Estimates, from a fitted model

For each compound: ML-estimated Debye temperature θ_D [K]; ML-estimated polycrystalline bulk modulus [GPa]; ML-estimated highest optical mode frequency [cm⁻¹]
TmFe2Sn 310 112 250
Ta3Zn6Cu6Te8As8 220 47.0 256
LaCu0.32Ag0.08S2 290 70 365
Mn7Zn8Fe3 360 96 273
NiSn4 230 73 181
CuIrGa 280 191 270
In0.72Ga0.28P 330 73 350
La0.9Y0.1Co5 300 107 283